A fitted model's guesses for real and hypothetical materials

trigonal manganese(II) hydroxide (Mn(OH)₂) (space group P3̄m1)
functional: ML-r2SCAN+U shifted to the HSE06 gap
refractive index at 589 nm: 1.74

tetragonal Zn₅Cs₆Fr₄Br₂₀ (space group I4̄)
functional: ML-r2SCAN+rVV10 shifted to the HSE06 gap
refractive index at 589 nm: 1.78

triclinic Be₃Fr₂Ge₅O₁₄ (space group P1̄)
functional: ML-r2SCAN shifted to the HSE06 gap
refractive index at 589 nm: 1.70

CH4TeN2O4 (space group P2/c)
functional: ML-r2SCAN+rVV10 shifted to the HSE06 gap
refractive index at 589 nm: 1.86